Estimates for ideal, clean interfaces

Formula & Theory & Remark & Work of separation [J/m²] \\
\hline
Sr (111) deposited on Li-terminated LiAlO$_2$ (101) (γ-LiAlO2 type) & estimated r2SCAN+rVV10 & this method failed a lab check: a work of adhesion's change between two substrates & 0.57 \\
Ti$_5$Al$_2$C$_3$ (0001) on top of Sr$_3$SnO (100) & estimated r2SCAN+rVV10 & - & 2.07 \\
ScSi (010) on top of SrCuAs (10$\bar{1}$0) & estimated r2SCAN+rVV10 & this method failed a lab check: work of separation & 1.45 \\
P63/mmc TaS2(0001) on Pnma SrRuO3(010) & estimated r2SCAN+rVV10 & - & 1.13 \\
P-3m1 Ag2F(01-11) on P213 CoSi(110) & estimated r2SCAN+rVV10 & - & 1.9 \\
Fd-3m LuRh2(100) on P63/mmc C(0001) & estimated r2SCAN+rVV10 & - & 0.89 \\
Pt(001) on C-ended WC(0001) (tungsten carbide structure) & estimated r2SCAN+rVV10 & this method has passed no lab check, and failed one on pairs that react & 4.93 \\
Immm V3B4(001) on R-3m GaGeTe(0001) & estimated r2SCAN+rVV10 & this method failed a lab check: work of separation & 1.55 \\
P63/mmc Cr2AlC(0001) on P-6m2 WN(10-10) & estimated r2SCAN+rVV10 & - & 3.76 \\
Fm-3m InTe(100) on F-43m CuI(110) & estimated r2SCAN+rVV10 & this method failed a lab check: work of separation & 0.33 \\
NbAs (001) on top of Th$_3$N$_4$ (01$\bar{1}$5) & estimated r2SCAN+rVV10 & this method failed a lab check: work of separation & 2.22 \\
Pm-3m TaIr3(111) on Cmcm InBr(010) & estimated r2SCAN+rVV10 & this method failed a lab check: work of separation & 1.34 \\